Surrogate-model predictions

At the ML-estimated DFT-HSE06 level, a substitutional strontium impurity at the hafnium site next to a vacant zirconium site in ordered Hf0.5Zr0.5O2 (Pc, monoclinic) (an ordered alloy) (remark: shallow levels aren't counted) shows a (−4/−2) charge transition level above the VBM of 2.07 eV.

According to surrogate DFT-HSE06, iron at an interstitial site next to nickel at an interstitial site in ferroelectric orthorhombic HfO2 (remark: shallow levels aren't counted) has a (+3/+4) charge transition level above the VBM of 2.06 eV.

At the estimated DFT-HSE06 level, a substitutional manganese impurity at the gallium site next to sodium at an interstitial site in hexagonal GaN (remark: shallow levels aren't counted) shows a (+1/+2) charge transition level above the VBM of 0.43 eV.

At the ML-estimated DFT-HSE06 level, a substitutional aluminum impurity at the gallium site next to a substitutional barium impurity at the gallium site in cubic GaAs (remark: shallow levels aren't counted) shows a (−1/0) charge transition level above the VBM of 0.38 eV.

According to estimated DFT-HSE06, Ga on Zn's site next to Sn on Zn's site in wurtzite ZnO (P63mc) (remark: shallow levels aren't counted) has a (+1/+2) charge transition level above the VBM of 2.09 eV.

According to surrogate DFT-HSE06, F on O's site next to interstitial Mn in β-Ga2O3 (C2/m) (remark: shallow levels aren't counted) has a (+2/+3) charge transition level above the VBM of 2.21 eV.

At the ML-estimated DFT-HSE06 level, a substitutional beryllium impurity at the silicon site next to iron at an interstitial site in low quartz (SiO2) (remark: shallow levels aren't counted) shows a (−2/−1) charge transition level above the VBM of 7.23 eV.

According to ML-DFT-HSE06, a substitutional gold impurity at the carbon site next to a carbon self-interstitial in 4H-SiC (P63mc, hexagonal) (remark: shallow levels aren't counted) has a (−2/−1) charge transition level above the VBM of 2.91 eV.

At the ML-DFT-HSE06 level, a substitutional fluorine impurity at the nitrogen site next to iron at an interstitial site in h-BN (remark: shallow levels aren't counted) shows a (+2/+3) charge transition level above the VBM of 0.71 eV.

According to estimated DFT-HSE06, lithium at an interstitial site next to vanadium at an interstitial site in theta-Al2O3 (C2/m, monoclinic) (remark: shallow levels aren't counted) has a (+1/+2) charge transition level above the VBM of 4.5 eV.

According to surrogate DFT-HSE06, a substitutional iodine impurity at the nitrogen site next to a substitutional tellurium impurity at the nitrogen site in 2H-AlN (remark: shallow levels aren't counted) has a (−1/0) charge transition level above the VBM of 5.51 eV.